Surrogate-model predictions

- Ti₂AlN(0001) (P6₃/mmc)/BaSrTi₂O₆(110) (I4mm) [perovskite (100)]: surrogate r²SCAN+rVV10 (remark: this method failed a lab check: work of separation) work of separation 3.19 J/m²
- CuAl(001) (C2/m)/SrNbO₃(100) (Pnma): surrogate r²SCAN+rVV10 work of separation 1.97 J/m²
- Pt(100) (Fm-3m)/MnPt(101) (P4/mmm): surrogate r²SCAN+rVV10 work of separation 4.43 J/m²
- TlF(001) (Pbcm)/KMgH₃(110) (Pm-3m): surrogate r²SCAN+rVV10 work of separation 0.75 J/m²
- ZrO₂(100) (P4₂/nmc)/CaPtO₃(110) (Cmcm): surrogate r²SCAN+rVV10 work of separation 2.68 J/m²
- MgAu(110) (Pm-3m)/ZrSi₂(010) (Cmcm): surrogate r²SCAN+rVV10 work of separation 2.2 J/m²
- I4/mmm WSi2(001) on P4/mcc NbTe4(110): surrogate r²SCAN+rVV10 work of separation 1.01 J/m²
- Rh(110) (Fm-3m)/Cu(111) (Fm-3m): surrogate r²SCAN+rVV10 work of separation 3.8 J/m²
- Co₃O₄(100) (Fd-3m)/CaGeN₂(001) (I-42d): surrogate r²SCAN+rVV10 work of separation 3.31 J/m²
- Fd-3m SrPd2(111) on R-3 ZnSnF6(01-12): surrogate r²SCAN+rVV10 (remark: this method failed a lab check: work of separation) work of separation 2.12 J/m²
- Ir(100) (Fm-3m)/CaTi₂O₄(001) (Cmcm): surrogate r²SCAN+rVV10 work of separation 2.76 J/m²
- TiAl₃(101) (I4/mmm)/ZnS(10-10) (P6₃mc): surrogate r²SCAN+rVV10 (remark: this method failed a lab check: work of separation) work of separation 1.58 J/m²
- WC(11-20) (P-6m2)/Cu₃Al(001) (Pmmn): surrogate r²SCAN+rVV10 work of separation 3.43 J/m²
- Au(111) (Fm-3m)/GaSe(0001) (P6₃/mmc): surrogate r²SCAN+rVV10 (remark: this method failed a lab check: work of separation) work of separation 0.49 J/m²
- P6/mmm ThNi2(0001) on I4/m Ta4N5(100): surrogate r²SCAN+rVV10 work of separation 3.67 J/m²
- CoSn₂(100) (I4/mcm)/Tc(10-10) (P6₃/mmc): surrogate r²SCAN+rVV10 work of separation 2.81 J/m²
- ThIr₅(10-10) (P6/mmm)/ZnSe(110) (F-43m): surrogate r²SCAN+rVV10 (remark: this method failed a lab check: work of separation) work of separation 2.11 J/m²
- TbHg(100) (Pm-3m)/As₂Te₃(201) (C2/m): surrogate r²SCAN+rVV10 (remark: this method failed a lab check: work of separation) work of separation 2.85 J/m²
- CrO₂(110) (P4₂/mnm)/Ca₂Si(011) (Pnma): surrogate r²SCAN+rVV10 (remark: this method failed a lab check: work of separation) work of separation 2.8 J/m²
- Nb₃Au(100) (Pm-3n)/Ti₂GaN(0001) (P6₃/mmc): surrogate r²SCAN+rVV10 work of separation 4.68 J/m²
- ThP(100) (Fm-3m)/InN(11-20) (P6₃mc): surrogate r²SCAN+rVV10 (remark: this method failed a lab check: work of separation) work of separation 2.68 J/m²
- P6/mmm ThNi2(10-11) on Pm-3m Ti3AlC(111): surrogate r²SCAN+rVV10 work of separation 3.77 J/m²
- K₂MgH₄(001) (I4/mmm)/ScAlO₃(100) (Pnma): surrogate r²SCAN+rVV10 work of separation 0.69 J/m²
- CuAlO₂(10-10) (P6₃/mmc)/TlInTe₂(110) (I4/mcm): surrogate r²SCAN+rVV10 work of separation 0.49 J/m²
- LaNi₂(111) (Fd-3m)/PdCoO₂(01-12) (R-3m): surrogate r²SCAN+rVV10 work of separation 2.71 J/m²
- ZrNi₃(10-11) (P6₃/mmc)/ScB₂(0001) (P6/mmm): surrogate r²SCAN+rVV10 work of separation 5.71 J/m²
- PtSb(10-10) (P6₃/mmc)/Mo₃Al₂C(110) (P4₁32): surrogate r²SCAN+rVV10 work of separation 2.49 J/m²
- Mg(0001) (P6₃/mmc)/SrSn₂As₂(0001) (R-3m): surrogate r²SCAN+rVV10 work of separation 0.63 J/m²
- P-6m2 MoC(10-10) on F-43m ThNiSn(110): surrogate r²SCAN+rVV10 (remark: this method failed a lab check: work of separation) work of separation 3.33 J/m²
- P63/mmc VP(10-10) on I-42m V3S(110): surrogate r²SCAN+rVV10 work of separation 2.95 J/m²
- Rb₂O(111) (Fm-3m)/LaSeF(0001) (P6₃/mmc): surrogate r²SCAN+rVV10 work of separation 1.46 J/m²
- Y₂C₃(100) (I-43d)/BaNb₄O₆(001) (P4/mmm): surrogate r²SCAN+rVV10 work of separation 1.96 J/m²